According to ML-r²SCAN+rVV10 with HSE06 band edges, the Vac_Na defect in NaBeSb [#194] (remark: further charges may be stable) has a (+/0) thermodynamic transition level above the valence band edge of 0.0 eV.
According to ML-r2SCAN meta-GGA, the Sn impurity in Al at T = 550 K has a grain boundary segregation free energy of -0.7 eV.
At the ML-RPBE level, the (111) surface of LiMgN2 [Cmmm] shows a RPBE adsorption energy of CO of -0.6 eV.
At the ML-r²SCAN with hybrid band edges level, an amorphous Dy2O3/4H-SiC gate stack (remark: a learned potential made the glass; this method failed a lab check; 4f levels left out) shows a conduction band discontinuity (Dy2O3 relative to 4H-SiC) of -0.3 eV.